# A fitted model's guesses

ML-DFT-r2SCAN predicts that FeB2Ir4W2Au6 in P-4m2 has a formation energy with spin-orbit coupling of 0.0 eV/atom.